ML-r²SCAN predicts that MnAl4 [#229] has a λ_dip (reflectance) of 588 nm.

ML-r2SCAN with HSE06 band edges predicts that the point defect H(i) in Ag2Al2TeS3 [#5] (at the chemical potential limit most favorable to the defect) (remark: further charges may be stable) has a defect formation energy of the 0 charge state for EF at the valence band edge of 2.19 eV.

ML-r²SCAN predicts that YSc7Ni2Rh4 [#166] has a reflectance at the dip of 36.6 %.

ML-r²SCAN gives RaMg2V2O8 [#147] a highest polar longitudinal optical phonon frequency of 1007 1/cm.

ML-r2SCAN+rVV10 gives glassy Na–Si–Al–B–O (21.6 at.% Na, 13.8 at.% Si, 8.7 at.% Al, 1.8 at.% B and 54.1 at.% O) (remark: a learned potential made the glass) a ⟨CN_cation⟩ of 4.48.

ML-r²SCAN gives Y2GaCo2Si7C [#12] a bulk resistivity times mean free path along the axis where the product is largest of 53 ×10⁻¹⁶ Ω m².

ML-r2SCAN with HSE06 band edges predicts that the point defect F(S) in Ag3PS4 [#31] (at the chemical potential limit most favorable to the defect) (remark: further charges may be stable) has a defect formation energy of the 0 charge state for EF at the valence band edge of 1.66 eV.

ML-r2SCAN+rVV10 with HSE06 band edges gives the FeAl3Si2(001)/monoclinic alumina(100) interface (remark: this method failed a lab check) a p-type Schottky barrier of 4.83 eV.

ML-r²SCAN predicts that YTa2 [#194] has a net spin moment of 0.001 μ_B/atom.

ML-r²SCAN gives V12Zn2In3SnN6 [Cm] a Poisson's ratio of 0.243.

ML-r²SCAN predicts that Mg6ZnY2 [#136] has an ε2 at 0.5 eV excluding the intraband (Drude) term of 96.

ML-r2SCAN and r2SCAN+rVV10 predicts that In4Sb2AsP [#6] has a clamped-ion polarisability of 46.4 Å³ per formula unit.

ML-r2SCAN+rVV10 with HSE06 band edges predicts that the point defect Nb(Ti) in TiS2 [#166] (at the chemical potential limit most favorable to the defect) (remark: further charges may be stable) has a defect formation energy of the +1 charge state for EF at the valence band edge of 0.08 eV.

ML-r2SCAN+rVV10 shifted to the HSE06 gap gives Sr6As3P [P21/c] an absorption threshold for vertical transitions at α = 1 μm⁻¹ of 1.65 eV.

ML-r²SCAN predicts that TmCuIn [#189] has a R at λ = 550 nm of 52.2 %.

ML-r²SCAN gives Sc6Ge3Sb2P [#109] a C12 of 41 GPa.

ML-r²SCAN gives PdCu3Al3 [#176] a min. plasma freq. of 5.83 eV.

ML-r²SCAN predicts that ScTaPd4 [#123] has an electrical resistivity times electron mean free path (ρ·λ) for transport along the best axis of 10.5 ×10⁻¹⁶ Ω m².

ML-r²SCAN predicts that PbBiNbO6 [#2] has a gap to the next-higher conduction band of 0.46 eV.

ML-r²SCAN predicts that LiMnFeGe [F-43m] has a lowest-energy plasmon of 16.9 eV.

ML-DD-r2SCANH with spin-orbit coupling gives MgB2Se2S2 [#166] a difference between the lowest direct and fundamental band gaps (E_dir − Eg) in DD-r2SCANH of 0.299 eV.

ML-r²SCAN gives K3CeAc2S6 [#12] a μ_0M_s of 0.033 T.

ML-r²SCAN predicts that Ba2GdSbO6 [#14] (temperature: 300 K) has a lattice thermal conductivity along the c axis of 1.96 W/(m K).

ML-r²SCAN gives LiBa3O [#194] a net spin moment of 0.005 μ_B/atom.

ML-r2SCAN+U predicts that a neutral O vacancy in YTiO3 [Pnma] (O-rich) has a total magnetic moment change ΔM of -0.01 Bohr magnetons.

ML-r2SCAN+rVV10 gives Sr2SiTe2S2 [#11] (temperature: 300 K) a 90% thermal conductivity accumulation frequency of 121 1/cm.

ML-r²SCAN gives TiPd8 [I4/mmm] an rms electron group velocity at EF of 4.06 ×10⁵ m/s.

ML-r2SCAN+rVV10 gives Cs4Ca3I10 [#139] an effective mass of electrons along the crystallographic c axis of 1.84 m0.

ML-r2SCAN+rVV10 predicts that Sr3OTe2 [#15] has a C44 of 20.9 GPa.

ML-r²SCAN predicts that Pt5PdAl6 [#65] (remark: probably metallic, and in good metals electrons carry most of the heat) has a κL,min of 0.819 W/(m K).

ML-r²SCAN predicts that Cu2Mg10Zn13S24 [Pm] has an estimated smallest direct band-gap energy Eg,dir of 1.93 eV.

ML-r2SCAN+rVV10 predicts that Sr3Zn3Se4O2 [#15] has a vl of 4.28 km s⁻¹.